Estimated by a model fitted to DFT

Crystal & Symmetry & System & Functional & Remark & Result \\
\hline
3C-SiC & F-43m & Cl on C's site next to interstitial N & ML-predicted DFT-HSE06 & shallow levels aren't counted & (+/2+) charge transition level below the CBM 0.49 eV \\
2H-AlN & - & O incorporated on the N sublattice neighboring Te incorporated on the N sublattice & ML-estimated DFT-HSE06 & shallow levels aren't counted & (2+/3+) charge transition level above the VBM 0.14 eV \\
2H-WS2 & P63/mmc & Br on S's site next to interstitial Be & estimated DFT-HSE06 & shallow levels aren't counted & (+/2+) charge transition level above the VBM 0.37 eV \\
zincite (ZnO) & - & C incorporated on the O sublattice neighboring an O vacancy defect & ML-DFT-HSE06 & shallow levels aren't counted & (+/2+) charge transition level above the VBM 1.18 eV \\
β-Si3N4 & P6_3/m & C incorporated on the N sublattice neighboring Mg incorporated on the Si sublattice & ML-estimated DFT-HSE06 & - & pair binding energy for (C_N-Mg_Si)^2- from C_N^0 + Mg_Si^2- (energy released on pairing) -0.33 eV \\
diamond cubic Si & - & substitutional Ag neighboring an interstitial O atom & ML-estimated DFT-HSE06 & - & pair binding energy for (Ag_Si-O_i)^- from Ag_Si^- + O_i^0 (energy released on pairing) 0.5 eV \\
ZnGaInO4 & P2/m & Hf incorporated on the In sublattice neighboring Mn incorporated on the Zn sublattice, an ordered alloy & estimated DFT-HSE06 & shallow levels aren't counted & (2+/3+) charge transition level above the VBM 0.17 eV \\
anatase TiO2 & - & La incorporated on the Ti sublattice neighboring P incorporated on the O sublattice & ML-estimated DFT-HSE06 & shallow levels aren't counted & (2+/4+) charge transition level above the VBM 2.7 eV \\
ferroelectric orthorhombic HfO2 & - & Li incorporated on the Hf sublattice neighboring Mg incorporated on the Hf sublattice & ML-estimated DFT-HSE06 & - & pair binding energy for Fermi level at the host's own trapped hole's level (energy released on pairing) 0.71 eV \\
alpha-quartz SiO2 & - & Ba incorporated on the Si sublattice neighboring Te incorporated on the O sublattice & estimated DFT-HSE06 & - & pair binding energy for neutral defects (energy released on pairing) 4.45 eV \\
zincblende BN & - & interstitial Cu atom neighboring an interstitial F atom & surrogate DFT-HSE06 & - & pair binding energy for Fermi level at the valence band maximum (energy released on pairing) -0.2 eV \\
SnO & P4/nmm & Mo hopping between interstitial positions, tetragonal, q = +2 & ML-predicted DFT-r2SCAN & - & migration barrier 1.05 eV \\
wurtzite GaN & P6_3mc & Fe incorporated on the Ga sublattice neighboring Se incorporated on the N sublattice & estimated DFT-HSE06 & - & pair binding energy for Fermi level in the middle of the gap (energy released on pairing) 0.14 eV \\
CaF2 & Fm-3m & Sn hopping between interstitial positions, fluorite-type, q = +2 & ML-predicted DFT-r2SCAN & - & migration barrier 1.76 eV \\
alpha-quartz GeO2 & P3_121 & germanium divacancy & ML-predicted DFT-HSE06 & shallow levels aren't counted & (4−/2−) charge transition level above the VBM 4.69 eV \\
2H-MoS2 & P63/mmc & Ge on Mo's site next to interstitial Mn & ML-predicted DFT-HSE06 & - & pair binding energy for (Ge_Mo-Mn_i)^0 from Ge_Mo^2- + Mn_i^2+ (energy released on pairing) 2.18 eV \\
In2O3 & Ia-3 & H hopping between interstitial positions, bixbyite, q = +1 & ML-DFT-HSE06 & - & migration barrier 0.79 eV \\
hexagonal La2O3 & - & Ga incorporated on the La sublattice neighboring an O vacancy defect & ML-estimated DFT-HSE06 & shallow levels aren't counted & (3−/2−) charge transition level above the VBM 4.92 eV \\
GaP & F-43m & Br hopping between interstitial positions, zinc-blende, q = +3 & ML-DFT-r2SCAN & - & migration barrier 1.53 eV \\
β-Ga2O3 & - & Na incorporated on the Ga sublattice neighboring S incorporated on the O sublattice & estimated DFT-HSE06 & - & pair binding energy for (Na_Ga-S_O)^4+ from Na_Ga^0 + S_O^4+ (energy released on pairing) 5.15 eV \\
theta-Al2O3 & - & Ca incorporated on the Al sublattice neighboring an interstitial C atom & ML-predicted DFT-HSE06 & shallow levels aren't counted & (2−/−) charge transition level above the VBM 5.32 eV \\
GaSb & F-43m & W migration by the interstitial mechanism, zinc-blende, charge 0 & ML-DFT-r2SCAN & - & migration barrier 1.04 eV \\
CdTe & F-43m & Nb hopping between interstitial positions, zinc-blende, q = +2 & ML-predicted DFT-r2SCAN & - & migration barrier 1.2 eV \\
AlLaO3 & R-3c & W hopping between interstitial positions, rhombohedral, q = +4 & surrogate DFT-r2SCAN & - & migration barrier 2.35 eV \\